# Learned estimates of DFT results for materials that may not exist

With ML-r²SCAN, we obtain for Cu12ZnPt3 (space group P4/mmm) a formation energy with spin-orbit coupling of -0.14 eV/atom.
With ML-r²SCAN, we obtain for Ti2PtO (space group Cmcm) a formation energy with spin-orbit coupling of -1.84 eV/atom.
With ML-r²SCAN, we obtain for Sn2Al3FeLa3 (space group P-62m) a formation energy with spin-orbit coupling of -0.54 eV/atom.
With ML-r²SCAN+U, we obtain for AuRhEuO4 (space group Imma) a formation energy with spin-orbit coupling of -1.53 eV/atom.
With ML-r²SCAN, we obtain for La9Si2Ag9Ge (space group P3m1) a formation energy with spin-orbit coupling of -0.43 eV/atom.
With ML-r²SCAN+rVV10, we obtain for aluminium trichloride (space group R-3c) a formation energy with spin-orbit coupling of -1.82 eV/atom.
With ML-r²SCAN+rVV10, we obtain for BiLu2Cs3Te6 (space group C2/m) a formation energy with spin-orbit coupling of -1.30 eV/atom.
With ML-r²SCAN+rVV10, we obtain for Cu6Ga2MgSe6 (space group C2) a formation energy with spin-orbit coupling of -0.42 eV/atom.
With ML-r²SCAN, we obtain for RhRuCo3CrHf2 (space group Fmmm) a formation energy with spin-orbit coupling of -0.32 eV/atom.
With ML-r²SCAN, we obtain for HfRhNb2C4 (space group P2/m) a formation energy with spin-orbit coupling of -0.49 eV/atom.
With ML-r²SCAN, we obtain for Pt2LiCa2Ge3 (space group Cm) a formation energy with spin-orbit coupling of -0.79 eV/atom.
With ML-r²SCAN, we obtain for Zn4PtMn3 (space group P4/mmm) a formation energy with spin-orbit coupling of -0.25 eV/atom.